Estimates from a network trained on simulations for known or invented materials.

[ML-r2SCAN+rVV10] FrGeSb (space group P21, #4): hole effective mass = 1.15 m_0